Estimates for ideal, clean interfaces

ScVO$_4$(101)/In$_2$Si$_2$O$_7$(010) by ML-estimated r2SCAN+rVV10 -> ideal work of separation (W$_{sep}$) 1.4 J/m²
hexagonal CdS(10$\bar{1}$0)/CaCd$_2$Sb$_2$(0001) by ML-estimated r2SCAN+rVV10 -> ideal work of separation (W$_{sep}$) 0.64 J/m²
Yb$_3$Si$_5$(10$\bar{1}$1)/Cd(10$\bar{1}$1) by ML-estimated r2SCAN+rVV10 -> ideal work of separation (W$_{sep}$) 1.66 J/m²
Bi$_2$Ru$_2$O$_7$(110)/ZrRu(110) by ML-estimated r2SCAN+rVV10 -> ideal work of separation (W$_{sep}$) 4.13 J/m²
Au(100)/Bi(01$\bar{1}$2) by ML-estimated r2SCAN+rVV10 -> ideal work of separation (W$_{sep}$) 1.6 J/m²
ZrN(100)/ZnV$_2$O$_6$(201) by ML-estimated r2SCAN+rVV10 (remark: this method failed a lab check: work of separation) -> ideal work of separation (W$_{sep}$) 2.35 J/m²
TiRe(111)/Bi$_2$Te$_3$(0001) by ML-estimated r2SCAN+rVV10 (remark: this method failed a lab check: work of separation) -> ideal work of separation (W$_{sep}$) 2.63 J/m²
CoB(001)/ZrCl$_2$(0001) by ML-estimated r2SCAN+rVV10 (remark: this method failed a lab check: work of separation) -> ideal work of separation (W$_{sep}$) 0.45 J/m²
Cu$_{15}$Si$_4$(110)/Ru(10$\bar{1}$1) by ML-estimated r2SCAN+rVV10 -> ideal work of separation (W$_{sep}$) 4.62 J/m²
CuAu$_3$(111)/VTc(111) by ML-estimated r2SCAN+rVV10 -> ideal work of separation (W$_{sep}$) 3.61 J/m²
NbP(103)/Nd$_2$O$_3$(0001) by ML-estimated r2SCAN+rVV10 (remark: this method failed a lab check: work of separation) -> ideal work of separation (W$_{sep}$) 1.27 J/m²
Hf(0001)/LuS(100) by ML-estimated r2SCAN+rVV10 -> ideal work of separation (W$_{sep}$) 2.22 J/m²
Cmc21 ZrGeTe4(010) on F-43m AlAs(110) by ML-estimated r2SCAN+rVV10 -> ideal work of separation (W$_{sep}$) 0.35 J/m²
Si(111)/Ca$_2$PI(0001) by ML-estimated r2SCAN+rVV10 -> ideal work of separation (W$_{sep}$) 0.7 J/m²
ZnTe(110)/BaZrO$_3$(100) by ML-estimated r2SCAN+rVV10 -> ideal work of separation (W$_{sep}$) 0.54 J/m²
ZrW$_2$(100)/Cr$_3$C$_2$(001) by ML-estimated r2SCAN+rVV10 -> ideal work of separation (W$_{sep}$) 5.4 J/m²